Approximate values from a learned model for known or invented materials.

amorphous Ga21S17Se62; an ML model of a learned potential; density: 4.02 g/cm³
amorphous Te56La33Al11 oxynitride with 20% N; an ML model of a learned potential; density: 5.12 g/cm³
amorphous Si38Nb31Y21Ti10 oxynitride with 31% N; an ML model of a learned potential; density: 4.32 g/cm³
glassy Al0.35Sr0.31Si0.27Ti0.07O0.855N0.44; an ML model of a learned potential; density: 3.49 g/cm³
amorphous Ge55Sb24S21; an ML model of a learned potential; density: 4.78 g/cm³
glassy Ga18Se20S62; an ML model of a learned potential; density: 2.94 g/cm³
glassy 96.9GeO2–3.1Y2O3 (mol%); an ML model of a learned potential; density: 3.28 g/cm³
glassy 52.7Sc2O3–47.3SiO2 (mol%); an ML model of a learned potential; density: 3.38 g/cm³
amorphous La44Sc33Si23 oxide; an ML model of a learned potential; density: 4.82 g/cm³
glassy Si14Te21Se65; an ML model of a learned potential; density: 4.11 g/cm³
glassy Sb18Se18S64; an ML model of a learned potential; density: 3.37 g/cm³
glassy Al0.61Si0.39O0.994N0.468; an ML model of a learned potential; density: 2.84 g/cm³
glassy 73.2TeO2–23.7SrO–3.1Y2O3 (mol%); an ML model of a learned potential; density: 4.67 g/cm³
amorphous La67Si28Y5 oxynitride with 20% N; an ML model of a learned potential; density: 5.42 g/cm³
glassy Si0.51W0.49O1.271N0.813; an ML model of a learned potential; density: 4.64 g/cm³
glassy Ge45Se37Te18; an ML model of a learned potential; density: 4.84 g/cm³